# Output of a DFT surrogate (not calculations)

Hf4Zr8B3N9 (P6mm), (0001) surface by ML-r2SCAN -> surface energy 2.55 J/m²
Zr5C4 (C2/m), (10-1) surface by ML-r2SCAN -> surface energy 1.87 J/m²
BaRh3Sn2(121) (Imma) by ML-r2SCAN -> surface energy 1.14 J/m²
Y3RhTe (P21/m), (10-1) surface by ML-r²SCAN+rVV10 -> surface energy 0.85 J/m²
Ta2RhH2(211) (I4/mmm) by ML-r2SCAN -> surface energy 2.01 J/m²
ordered Rb3AsTe0.5Se1.5S2(010) (Cm) by ML-r2SCAN -> surface energy 0.20 J/m²
La4AuGe3 (Pmm2), (010) surface by ML-r2SCAN -> surface energy 0.72 J/m²
Si6AgSb5Te2(51-1) (C2/m) by ML-r2SCAN -> surface energy 0.46 J/m²
Pd4MnSi(321) (I422) by ML-r2SCAN -> surface energy 1.57 J/m²
Cr5Fe3Co2Sn10(10-11) (P6mm) by ML-r2SCAN -> surface energy 0.99 J/m²
AgNbCl5 (C2/c), (100) surface by ML-r2SCAN -> surface energy 0.07 J/m²
Sr2CoSbO6(011) (P21/c) by ML-r2SCAN -> surface energy 1.21 J/m²